Machine-learning estimates, not calculations

* Sc2O3, N_int carrying total charge +1, bixbyite: ML-predicted r2SCAN migration barrier 1.56 eV